Machine-learning estimates, not calculations

Calculations on He_i diffusion in zinc-blende indium phosphide (neutral) with ML-estimated DFT (r2SCAN) yield a migration barrier of 0.8 eV. Calculations on Cr_i diffusion in β-silicon nitride (+3 charge state) with estimated hybrid DFT (HSE06) yield a migration barrier of 0.53 eV. Calculations on an As-on-N substitution complexed with a Cr interstitial defect in wurtzite gallium nitride with surrogate hybrid DFT (HSE06) yield a binding energy of the complex for As_N^{0} + Cr_i^{+3} -> (As_N–Cr_i)^{+3} (positive means attraction) of 0.44 eV. Calculations on Zr_i diffusion in zinc-blende ZnS (+2 charge state) with surrogate DFT (r2SCAN) yield a migration barrier of 1.24 eV. With surrogate DFT (r2SCAN), we obtain for Nb migration by the vacancy mechanism in GaAs (F-43m) (zinc-blende, on Ga's site, paired with a vacancy of Ga, charge -1) a migration barrier of 2.06 eV. With ML-estimated hybrid DFT (HSE06), we obtain for Cd on Hf's site next to Sc on Hf's site in HfO2 (Pca21) a binding energy of the complex for Fermi energy at mid-gap (positive means attraction) of -0.26 eV. Calculations on Mn on C's site next to P on C's site in C (Fd-3m) with ML-predicted hybrid DFT (HSE06) yield a binding energy of the complex for Mn_C^{0} + P_C^{+1} -> (Mn_C–P_C)^{+1} (positive means attraction) of -0.36 eV. With ML-predicted hybrid DFT (HSE06), we obtain for an Ag-on-Al substitution complexed with a S-on-O substitution in alpha-alumina (remark: shallow levels aren't counted) a (0/−1) level relative to the valence band maximum of 2.55 eV.